Output of a DFT surrogate for materials that may not exist

We ran ML-r2SCAN+rVV10 on tetragonal Y$_{4}$InSe$_{5}$ [I4/m, no. 87] and found that its shear modulus is 32.9 GPa.
When the CuAl–CdTe(110) interface is calculated with ML-r2SCAN with HSE06 band edges (remark: this method failed a lab check), the Schottky barrier height for electrons is 0.11 eV.
We ran ML-r2SCAN on a learned potential's paths on Co vacancy migration in hexagonal Nb$_{4}$CoC$_{3}$ [P6$_{3}$/mmc, no. 194] (path: the easiest) and found that its activation barrier for hopping is 1.79 eV.
When B2F4 [P21/c] is calculated with ML-HSE06+D3, the estimated E$_{gap}$ is 6.60 eV.
We ran an ML model of a dielectric-dependent hybrid+SOC on the Sr$_{0.5}$Pb$_{0.5}$Zr$_{0.5}$Sn$_{0.5}$O$_{3}$/CaHf$_{0.5}$Sn$_{0.5}$O$_{3}$ heterojunction, (001) orientation, at the in-plane lattice constant of KTaO$_{3}$ (remark: this method failed a lab check) and found that its VBM of Sr$_{0.5}$Pb$_{0.5}$Zr$_{0.5}$Sn$_{0.5}$O$_{3}$ relative to CaHf$_{0.5}$Sn$_{0.5}$O$_{3}$ is 1.23 eV.
We ran ML-r2SCAN on monoclinic CsOsZr$_{3}$O$_{3}$Cl$_{3}$ [P2$_{1}$/c, no. 14] and found that its electron band mass is 4.4 m_0.
We ran ML-r2SCAN on tetragonal Ti$_{2}$PtRh$_{2}$Zn$_{2}$ [I4/mmm, no. 139] and found that its ΔH$_{f}$ is -0.74 eV atom⁻¹.
When I$\bar{4}$2d CuGaSe$_{2}$(101)/Fm$\bar{3}$m Na$_{2}$S(110), coincidence cell 3 is calculated with ML-r2SCAN+rVV10 with HSE06 band edges, the VBM of CuGaSe$_{2}$ relative to Na$_{2}$S is 1.50 eV.
We ran ML-r2SCAN on MgCd2BeS4 [I-4] and found that its r2SCAN high-frequency relative permittivity is 4.95.
When trigonal KSrScBr$_{6}$ [P$\bar{3}$1c, no. 163] is calculated with ML-r2SCAN+rVV10, the electron band mass is 23.7 m_0.
We ran ML-r2SCAN on a (111)-oriented surface of orthorhombic Ca$_{2}$ZrO$_{4}$ [Pbam, no. 55] (from the bulk band edges) and found that its ionization potential is 5.25 eV.
When tetragonal Pt$_{6}$InAs [P4/mmm, no. 123] is calculated with ML-r2SCAN, the ΔH$_{f}$ is -0.24 eV atom⁻¹.